Learned estimates of DFT results for known or invented materials:

| crystal | functional | remark | Schottky barrier height for electrons [eV] |
|---|---|---|---|
| PdZn contact to F-terminated diamond(001) | ML-r2SCAN with HSE06 band edges | this method failed a lab check | 1.26 |
| WIr₃ contact to AlGaAs₂(110) | ML-r2SCAN with HSE06 band edges | this method failed a lab check | 0.72 |
| TaPt₃ contact to Si(111) | ML-r2SCAN with HSE06 band edges | this method failed a lab check | 0.68 |
| Ta₃B₄ contact to GaN(0001) | ML-r2SCAN with HSE06 band edges | this method failed a lab check | 1.34 |
| Ni₃Ge contact to GaAs(110) | ML-r2SCAN with HSE06 band edges | this method failed a lab check | 0.56 |
| CaAu₅ contact to Si(001) | ML-r2SCAN with HSE06 band edges | this method failed a lab check | 0.43 |
| ErGa₃ contact to AlGaN₂(10-10) | ML-r2SCAN with HSE06 band edges | this method failed a lab check; 4f levels left out | 1.64 |
| PdH on H-terminated diamond(111) | ML-r2SCAN with HSE06 band edges | this method failed a lab check | 4.75 |